A fitted model's guesses for real and hypothetical materials (not calculations)

ML-r2SCAN predicts that Sb3ZrIn4 (No. 139) has a bulk elastic modulus of 61 GPa.
ML-r2SCAN predicts that Se54Sb39Ge7 glass (remark: a learned potential made the glass) has a DC dielectric constant of 24.9.
ML-r2SCAN gives Si0.58Al0.42O0.9N0.6 glass (remark: a learned potential made the glass) a formation energy per atom (ΔEf) of -2.17 eV per atom.
ML-r2SCAN gives PdCuTe3(100) (No. 12) a specific surface energy of 0.20 J/m^2.